Surrogate-model predictions

We ran surrogate HSE06 hybrid DFT on a defect pair of a magnesium dopant on a hafnium site and a phosphorus dopant on an oxygen site (Mg<sub>Hf</sub>–P<sub>O</sub>) in monoclinic HfO<sub>2</sub> (P2<sub>1</sub>/c) and found that its binding energy E<sub>b</sub> (Mg<sub>Hf</sub><sup>0</sup> + P<sub>O</sub><sup>5+</sup> ⇌ (Mg<sub>Hf</sub>-P<sub>O</sub>)<sup>5+</sup>, > 0 is attractive) is 4.17 eV.
We ran estimated HSE06 hybrid DFT on a defect pair of a sulfur dopant on an oxygen site and a titanium dopant on a zirconium site (S<sub>O</sub>–Ti<sub>Zr</sub>) in monoclinic ZrO<sub>2</sub> (P2<sub>1</sub>/c) and found that its binding energy E<sub>b</sub> (S<sub>O</sub><sup>0</sup> + Ti<sub>Zr</sub><sup>-</sup> ⇌ (S<sub>O</sub>-Ti<sub>Zr</sub>)<sup>-</sup>, > 0 is attractive) is 0.59 eV.